Approximate values from a learned model for possibly hypothetical materials:

| Crystal | Space group | Case | Theory | Result |
|---|---|---|---|---|
| Sn2TaZn2 | P4/mbm | - | ML-DFT (r2SCAN) | T_lum (film thickness 10 nm) 16.5 % |
| C7In4NbTi5 | P4/mmm | - | ML-DFT (r2SCAN) | interband imaginary permittivity ε″ at 5 eV 11.3 |
| CuPtS3Y | P212121 | - | ML-DFT (r2SCAN) | κL,min 0.664 W/m-K |
| Fr4S4V | P42/nmc | - | ML-r2SCAN+rVV10 | me* (∥ ab) 4.9 m_e |
| CaLaSc10 | P3 | - | ML-DFT (r2SCAN) | R at λ = 450 nm 54.7 % |
| HfIrMnRu | F-43m | - | ML-DFT (r2SCAN) | energy change from FM to the most stable non-FM ordering 14 meV per magnetic atom |
| Nb(110) on Sr-ended SrVO3(001) (cubic perovskite structure) | - | - | ML-r2SCAN+rVV10 | equilibrium interfacial distance d0 2.38 Å |
| F2HfS3Sr2 | Pnma | - | ML-DFT (r2SCAN) | ε_ion 8.6 |
| Ni3RhTa2 | P63/mmc | - | ML-r2SCAN+rVV10 | E 280 GPa |
| Ag12Mg3O2Pd2Zn12 | I-42m | - | ML-DFT-PBEsol | electronic density of states at the Fermi level N(EF) 0.251 per eV per atom |
| Ag2BaZn3 | Cmcm | - | ML-DFT (r2SCAN) | DOS at EF 0.458 per eV per atom |
| ordered Sr0.5Ca0.5CuSi | P-3m1 | - | ML-DFT (r2SCAN) | imaginary part of the relative permittivity at 633 nm 11.4 |
| F6HgKRh | P-3 | - | ML-r2SCAN shifted to the HSE06 gap | refractive index along the c axis at 589 nm 1.66 |
| Cu2In2S5Zn | Cm | arsenic-on-sulfur substitution | ML-r2SCAN, against HSE06's band edges | deepest defect energy level (above the VBM or below the CBM, whichever is closer) 0.364 eV |
| Sr2Pd4InGe3 | P-4m2 | - | ML-DFT (r2SCAN) | AU 0.62 |
| ordered Sn0.5Ge0.5H4N2F2 | C2/m | - | ML-r2SCAN+rVV10 | E_coh per atom 3.77 eV atom⁻¹ |